At the ML-r²SCAN shifted to the HSE06 gap level, SrCa3C4O12 [R32] shows an estimated absorption threshold measured from the band-gap energy of 0.466 eV.
At the ML-r²SCAN shifted to the HSE06 gap+SOC level, Sn2UBaS6 [R3] shows an estimated absorption threshold measured from the band-gap energy of 0.104 eV.
According to ML-r²SCAN shifted to the HSE06 gap, Li2ZnBr4 [Fd-3m] has an estimated absorption threshold measured from the band-gap energy of 0.032 eV.
At the ML-r²SCAN shifted to the HSE06 gap level, SnHoNdO5 [Pnma] (remark: 4f levels left out) shows an estimated absorption threshold measured from the band-gap energy of 0.332 eV.
According to ML-r²SCAN+rVV10 shifted to the HSE06 gap, C2H8F2N4CoTe2 [P1] has an estimated absorption threshold measured from the band-gap energy of 0.152 eV.
According to ML-r²SCAN shifted to the HSE06 gap, WBa3O6 [Cc] has an estimated absorption threshold measured from the band-gap energy of 0.299 eV.
According to ML-r²SCAN shifted to the HSE06 gap, PbGd2ZrO7 [Imma] has an estimated absorption threshold measured from the band-gap energy of 0.616 eV.
According to ML-r²SCAN+rVV10 shifted to the HSE06 gap, C10H24Cl3ZnN [P-1] has an estimated absorption threshold measured from the band-gap energy of 0.148 eV.
According to ML-r²SCAN+U shifted to the HSE06 gap, Sr4Ta3As8RuO32 [P21] has an estimated absorption threshold measured from the band-gap energy of 0.615 eV.
According to ML-r²SCAN shifted to the HSE06 gap, Ac2SiO4CN2 [P2_1/c] has an estimated absorption threshold measured from the band-gap energy of 0.285 eV.
According to ML-r²SCAN+rVV10 shifted to the HSE06 gap, C13F16Te [Cc] has an estimated absorption threshold measured from the band-gap energy of 0.078 eV.
According to ML-r²SCAN shifted to the HSE06 gap, Al12Zn4Ba14O35 [F23] has an estimated absorption threshold measured from the band-gap energy of 0.374 eV.